Estimated by a model fitted to DFT

## tetragonal MnPd(101)/cubic LaPt<sub>2</sub>(110) junction
ML-predicted r2SCAN+rVV10 results
work of separation: 3.22 J m⁻²

## cubic NaBr(100)/rhombohedral LiRhO<sub>2</sub>(10-14) junction
ML-predicted r2SCAN+rVV10 results
work of separation: 0.58 J m⁻²

## hexagonal Sc<sub>2</sub>O<sub>2</sub>S(0001)/orthorhombic ScAlN<sub>2</sub>(100) [wurtzite (11-20)] junction
ML-predicted r2SCAN+rVV10 results
work of separation: 1.88 J m⁻²

## P6/mmm LaGa2(10-12) on I4/mcm Ba3TiS5(001)
ML-predicted r2SCAN+rVV10 results
remark: this method failed a lab check: work of separation
work of separation: 1.51 J m⁻²

## C49 HfGe<sub>2</sub>(021)/tetragonal Bi<sub>2</sub>O<sub>2</sub>Se(103) junction
ML-predicted r2SCAN+rVV10 results
remark: this method failed a lab check: work of separation
work of separation: 1.23 J m⁻²

## hexagonal MoP(0001)/rhombohedral MoS<sub>2</sub>(0001) junction
ML-predicted r2SCAN+rVV10 results
remark: this method failed a lab check: work of separation
work of separation: 2.44 J m⁻²

## cubic MgRh<sub>2</sub>O<sub>4</sub>(100)/cubic SnF<sub>3</sub>(100) junction
ML-predicted r2SCAN+rVV10 results
work of separation: 1.51 J m⁻²

## I4/mcm Mo5Ge3(101) on P42/mnm SnO2(101)
ML-predicted r2SCAN+rVV10 results
remark: this method failed a lab check: work of separation
work of separation: 2.85 J m⁻²